Predictions of a model fitted to DFT (not calculations)

With ML-DFT (r2SCAN), we obtain for orthorhombic Li$_{5}$SbS$_{3}$I$_{2}$ (110) (No. 58) a γ$_{surf}$ of 0.25 J/m².

Calculations on triclinic Tl$_{2}$Mg$_{3}$S$_{4}$ (No. 1) with ML-r2SCAN+rVV10 yield an ε(0) of 18.6.